Output of a DFT surrogate (not first-principles results).

compound, theory, remark, separation work [J/m²]
"R3m MoS2(0001) grown on Pnma PtGe(101), fit 3", ML-r²SCAN+rVV10, this method failed a lab check, 0.70
Fm-3m NiSi2(110) grown on Immm CsS(011), ML-r²SCAN+rVV10, this method failed a lab check, 0.35
Ia-3 Dy2O3(110) grown on F-43m SiC(110), ML-r²SCAN+rVV10, this method failed a lab check, 1.99
Cmce Ga(111) grown on Fm-3m GeTe(100), ML-r²SCAN+rVV10, this method failed a lab check, 0.93
"Pnma BiCuS2(100) grown on P63/mmc InSe(0001), fit 2", ML-r²SCAN+rVV10, this method failed a lab check, 0.29
P4/mmm MnPt(001) grown on Immm RbO(001), ML-r²SCAN+rVV10, this method failed a lab check, 0.52
P63/mmc Co(0001) grown on Ibam SiSe2(010), ML-r²SCAN+rVV10, this method failed a lab check, 0.99
P63/mmc LiNbO2(0001) grown on R-3m CuCrO2(1-102), ML-r²SCAN+rVV10, this method failed a lab check, 1.03